BaNb on a-SiO2 | ML-r²SCAN (remark: a learned potential made the glass) | unrelaxed interfacial separation energy per unit area: 2.49 J/m²
Mo3Ni on amorphous ZrO2 | ML-r²SCAN (remark: a learned potential made the glass) | unrelaxed interfacial separation energy per unit area: 2.77 J/m²